Estimated by a model fitted to DFT

| Formula | Theory | Remark | Work of separation W<sub>sep</sub> [J/m2] |
|---|---|---|---|
| orthorhombic YAlO<sub>3</sub> (100) covered by cubic Sc<sub>4</sub>C<sub>3</sub> (100) | ML-predicted r²SCAN+rVV10 | - | 1.99 |
| cubic CsPbBr<sub>3</sub> (100) covered by cubic CdSe (100) | ML-predicted r²SCAN+rVV10 | - | 0.59 |
| trigonal SiO<sub>2</sub> (10-11) covered by cubic SrTe (100) | ML-predicted r²SCAN+rVV10 | - | 1.34 |
| Si-terminated Mo<sub>3</sub>Si (110)–Al (111) interface | ML-predicted r²SCAN+rVV10 | this method has passed no lab check, and failed one on pairs that react | 2.55 |
| hexagonal ZnS (0001)B covered by A15 Nb<sub>3</sub>Au (111) | ML-predicted r²SCAN+rVV10 | this method failed a lab check: work of separation | 2.53 |
| orthorhombic Zn<sub>2</sub>SnO<sub>4</sub> (001) [spinel (100)] covered by tetragonal CdGeAs<sub>2</sub> (101) | ML-predicted r²SCAN+rVV10 | - | 0.91 |
| Fd-3m LuRh2(110) on Fd-3m HfW2(110) | ML-predicted r²SCAN+rVV10 | - | 5.8 |
| rhombohedral CuAlO<sub>2</sub> (01-12) covered by cubic Ge (100) | ML-predicted r²SCAN+rVV10 | - | 0.84 |
| orthorhombic Ge<sub>2</sub>ON<sub>2</sub> (100) covered by face-centered cubic Au (100) | ML-predicted r²SCAN+rVV10 | this method failed a lab check: work of separation | 1.88 |
| orthorhombic ZrGe<sub>2</sub> (010) covered by cubic MgPd (110) | ML-predicted r²SCAN+rVV10 | - | 2.47 |
| zircon-type HfSiO<sub>4</sub> (100) covered by tetragonal YSi<sub>2</sub> (001) | ML-predicted r²SCAN+rVV10 | this method failed a lab check: work of separation | 0.7 |
| cubic Pd<sub>3</sub>Sn (110) covered by tetragonal TaO<sub>2</sub> (100) | ML-predicted r²SCAN+rVV10 | - | 1.49 |